These calculated values have been blurred a little, so none is exact.

In the case of a Σ13(320) Cu grain boundary with S substituted at the tight site, the segregation energy per defect from approximate r²SCAN is -0.46 eV.
Within the approximate r²SCAN approximation, the E_bind of the vacancy-impurity complex (attractive if > 0) for migration of the Al_{Ag}–V_{Ag} pair in fcc Ag (Fm-3m, No. 225) takes the value about 0.04 eV.
The approximate HSE06 functional places the pairing energy for (C_{Si}-Zr_{Si})′′ from C_{Si}′′ + Zr_{Si}× (positive if bound) for a complex of a zirconium dopant on a silicon site and a carbon dopant on a silicon site in α-quartz O2Si (P3221, No. 154) (remark: C_Si–Zr_Si(-2) has rearranged away from the named sites; the host may rearrange around C_Si–Zr_Si(-2); some electrons of C_Si(-2) may be the host's own; the host may rearrange around C_Si(-2)) at about 2.93 eV.
For Ti(10-11)/CdSiAs2(110) (remark: this method failed a lab check: a barrier's change between two metals on one substrate), the approximate r²SCAN+rVV10 with HSE06 band edges Schottky barrier Φ_n is about 1.3 eV.
Modelling interstitial sulfur diffusion in ordered ferroelectric Hf0.5Zr0.5O2 (Pc, No. 7, charge state -2) (remark: In r2SCAN a form with the displaced host atom further from the guest, or the host further rearranged, lies up to 0.2 eV below the lowest compact form) with approximate HSE06, one finds that the migration barrier within the (0 1 0) plane is about 1.14 eV.
Q: What is the approximate dielectric-dependent hybrid + spin-orbit coupling valence band lineup (LaSc0.75In0.25O3 measured from LaScO3) for the LaIn0.25Sc0.75O3/LaScO3 heterojunction (substrate: GdScO3(001))? A: about -0.26 eV.
Checked the approximate r²SCAN E_bind of the vacancy-impurity complex (attractive if > 0) for migration of the Ni_{W}–V_{W} pair in bcc W (Im-3m, No. 229) and got 0.3 eV.
